All values below are estimates from a machine-learned model of what the named method would give, not calculations or measurements. Some random noise has been added.

Within surrogate HSE, the pairing energy (neutral pair from neutral constituents, energy released on pairing) for Br on Si's site next to La on Si's site in diamond cubic Si (Fd-3m) comes to 3.6 eV.
System: an interstitial Ti atom added to a vacant site bordered by one Zn in substitutional positions in germanium (Ge); functional: surrogate HSE; interstitial detachment energy (cost of moving the added interstitial far from the cluster, all species neutral): about 3.1 eV.
The binding energy (positive if they attract) (between neutral defects) that surrogate HSE assigns to a Zn dopant on a Ge site paired with a B interstitial in zinc blende GeSi (an ordered alloy) is 2.23 eV.
The surrogate HSE result for the binding energy (positive if they attract) (between neutral defects) of Na_Si-Ba_Si in zinc-blende SiGe (long-range-ordered alloy) is 1.4 eV.
For a monovacancy with two Si and two Se substituted in its first shell in diamond-cubic Ge (Fd3̄m, No. 227), the total binding energy (energy released on assembling the neutral cluster from isolated neutral defects) at the surrogate HSE level of theory is about 4.6 eV.
